Estimated by a model fitted to DFT

Within ML-r2SCAN+rVV10, P63/mmc YSF(0001) on P-3m1 La2O3(0001) is found to have a work of separation per unit area of 1.34 J m-2.

Within ML-r2SCAN+rVV10, a FeAl6 (111)/Nb (100) junction is found to have a work of separation per unit area of 3.84 J m-2.

YVO4 (110) with a Cu3Au (111) overlayer was studied in ML-r2SCAN+rVV10 (remark: this method failed a lab check: a work of adhesion's change between two substrates), where its interface separation energy equals 0.68 J m-2.

an YGe (111)/PtGe (101) junction was studied in ML-r2SCAN+rVV10, where its work of separation per unit area equals 2.41 J m-2.

Within ML-r2SCAN+rVV10, Cmcm ZrSi2(001) on P-3m1 SrZn2P2(0001) (remark: this method failed a lab check: work of separation) is found to have a work of separation per unit area of 1.24 J m-2.

an ErMg (100)/CoSi (100) junction was studied in ML-r2SCAN+rVV10, where its work of separation per unit area equals 3.36 J m-2.

a CaAg (001)/TiIr3 (110) junction was studied in ML-r2SCAN+rVV10, where its work of separation per unit area equals 3.36 J m-2.

Within ML-r2SCAN+rVV10, an Y3Ge4 (001)/CaZnF4 (101) junction (remark: this method failed a lab check: work of separation) is found to have a work of separation per unit area of 1.79 J m-2.

Within ML-r2SCAN+rVV10, a Ta (111)/LaS (100) junction is found to have a work of separation per unit area of 2.26 J m-2.

P-4m2 Si3Ge(112) [diamond structure (110)] on Pnma CaSnO3(100) was studied in ML-r2SCAN+rVV10, where its work of separation per unit area equals 2.45 J m-2.

Within ML-r2SCAN+rVV10, a ZrTe3 (001)/Cs2HgO2 (001) junction (remark: this method failed a lab check: work of separation) is found to have a work of separation per unit area of 0.3 J m-2.

a ZrPtGe (100)/SrPd2 (100) junction was studied in ML-r2SCAN+rVV10, where its work of separation per unit area equals 3.03 J m-2.

Within ML-r2SCAN+rVV10, a ZrTe2 (0001)/Lu2SiO5 (10-1) junction (remark: this method failed a lab check: work of separation) is found to have a work of separation per unit area of 0.29 J m-2.

AgMg(110) on Ti2N(111) (anti-rutile structure) was studied in ML-r2SCAN+rVV10 (remark: this method has passed no lab check, and failed one on pairs that react), where its interface separation energy equals 2.14 J m-2.

a FePt (001)/Ni2Si (001) junction was studied in ML-r2SCAN+rVV10, where its work of separation per unit area equals 4.31 J m-2.

a Pd (100)/LaRh2 (100) junction was studied in ML-r2SCAN+rVV10, where its work of separation per unit area equals 3.9 J m-2.